Values estimated by a neural network for materials that may not exist:

| Formula | Space group | Theory | Result |
|---|---|---|---|
| HoAm6S8 | Fm-3m | ML-r²SCAN, quasi-harmonic to first order | mean linear thermal expansion at 300 K by r2SCAN 12.1 10⁻⁶/K |
| MgSnO3 | R3c | ML-r²SCAN, quasi-harmonic to first order | mean linear thermal expansion at 300 K by r2SCAN 6.7 10⁻⁶/K |
| Tl2S3 | Cc | ML-r2SCAN | mean linear thermal expansion at 300 K 26.0 ppm/K |
| Sc3As2Se | Immm | ML-r²SCAN, quasi-harmonic to first order | mean linear thermal expansion at 300 K by r2SCAN 11.1 10⁻⁶/K |
| Ta5P6 | Cmmm | ML-r2SCAN | mean linear thermal expansion at 300 K 6.8 ppm/K |
| TaGaC | P4/nmm | ML-r2SCAN | mean linear thermal expansion at 300 K 7.7 ppm/K |
| Cr3MoN8 | P63/mmc | ML-r²SCAN, quasi-harmonic to first order | mean linear thermal expansion at 300 K by r2SCAN 3.9 10⁻⁶/K |
| Ta5Ge3B | P63/mcm | ML-r²SCAN, quasi-harmonic to first order | mean linear thermal expansion at 300 K by r2SCAN 7.3 10⁻⁶/K |
| TaCr7 | Im-3m | ML-r2SCAN | mean linear thermal expansion at 300 K 9.2 ppm/K |
| Al3Ge | Pm-3m | ML-r²SCAN, quasi-harmonic to first order | mean linear thermal expansion at 300 K by r2SCAN 24.3 10⁻⁶/K |
| Na2AlBS4 | I-4 | ML-r²SCAN, quasi-harmonic to first order | mean linear thermal expansion at 300 K by r2SCAN 14.7 10⁻⁶/K |
| Ir15PdGe16 | R3 | ML-r²SCAN, quasi-harmonic to first order | mean linear thermal expansion at 300 K by r2SCAN 7.1 10⁻⁶/K |